These calculated values have been blurred a little, so none is exact.

When the interface between Rh2Si and 4H-SiC(000-1) (remark: this method failed its lab check) is treated with approximate r2SCAN with HSE06 band edges, the Schottky barrier Φ_n is 1.5 eV.
The table lists the approximate r2SCAN with HSE06 band edges Schottky barrier Φ_n for TiAl on ZnO(0001) (remark: this method failed its lab check) as -0.58 eV.
The Schottky barrier Φ_n that approximate r2SCAN+rVV10 with HSE06 band edges assigns to In(101) in contact with LaInO3(100) is about 1.16 eV.
Method: approximate r2SCAN with HSE06 band edges; property: Schottky barrier Φ_n; structure: the interface between VSi2 and diamond(111) (remark: this method failed its lab check); value: 4.47 eV.
In the case of the interface between Nb0.9Er0.1O1.75N0.44 and 4H-SiC (remark: a learned potential made the glass; this method failed a lab check: barrier for electrons; 4f levels left out), the conduction band offset (Nb0.9Er0.1O1.75N0.44 minus 4H-SiC) from approximate r2SCAN with hybrid band edges is about -0.5 eV.
For a system consisting of NiAl(110) in contact with LiAlO2(100), the approximate r2SCAN+rVV10 with HSE06 band edges Schottky barrier Φ_n is 2.7 eV.
Within approximate r2SCAN with HSE06 band edges, the Schottky barrier Φ_n for the interface between WSi2 and BAs(001) (remark: this method failed a lab check: a barrier's change between two contacts on one III–V crystal; this method failed a lab check: a barrier's change between two nitrides or other such compounds on Si or Ge) comes to about 1.74 eV.
System: Pt(111) in contact with LaAlO3(10−10); functional: approximate r2SCAN+rVV10 with HSE06 band edges; Schottky barrier Φ_n: about 3.2 eV.
In the case of SrGe on ZnO(0001) (remark: this method failed its lab check), the Schottky barrier Φ_n from approximate r2SCAN with HSE06 band edges is -0.7 eV.
Approximate r2SCAN with HSE06 band edges puts the Schottky barrier Φ_n for TiAl on ZnS(110) (remark: this method failed a lab check: a barrier's change between two contacts on one III–V crystal; this method failed a lab check: a barrier's change between two nitrides or other such compounds on Si or Ge) at about 0.99 eV.
